Crystal & Space group & Theory & Electron effective mass along the c axis [m_0] \\
\hline
Ba$_{4}$N$_{2}$AtCl & R-3m & ML-r²SCAN+rVV10 & 0.8 \\
Ba$_{4}$Sc$_{2}$MoWO$_{12}$ & Pbca & ML-r²SCAN+U & 1.5 \\